Estimates for ideal, clean interfaces

| compound | method | remark | result |
|---|---|---|---|
| Fd-3m MgCu2(100) on Pcca BiGaO3(100) | ML-predicted r2SCAN+rVV10 | this method failed a lab check: work of separation | work per unit area to separate the interface into two free surfaces 1.84 J m-2 |
| Pm-3m TiIr₃ (110)/Pm-3m HoTl (110) | ML-predicted r2SCAN+rVV10 | - | work per unit area to separate the interface into two free surfaces 4.4 J m-2 |
| R-3m YOF (0001)/I4₁/a CaWO₄ (112) | ML-predicted r2SCAN+rVV10 | - | work per unit area to separate the interface into two free surfaces 0.85 J m-2 |
| Sr (111)/NaTaO₃ (120) (orthorhombic perovskite structure) interface | ML-predicted r2SCAN+rVV10 | this method failed a lab check: a work of adhesion's change between two substrates | reversible work per unit area to separate the interface into two free surfaces 1.14 J m-2 |